Task: estimate the ML-r²SCAN result for Cu3V7Ge6 in P-4m2.
Answer: ΔHf -0.2 eV atom⁻¹

Q: What does ML-r2SCAN+rVV10 give for NaMgPSeO3·9H2O in P2_1?
A: The ΔHf is -1.3 eV atom⁻¹.

Task: estimate the ML-HSE result for MoAl6O12 in R32.
Answer: ΔHf -2.8 eV atom⁻¹

Task: estimate the ML-r2SCAN+rVV10 result for Sr3Ba3Sb2N2 in P-1.
Answer: ΔHf -1.1 eV atom⁻¹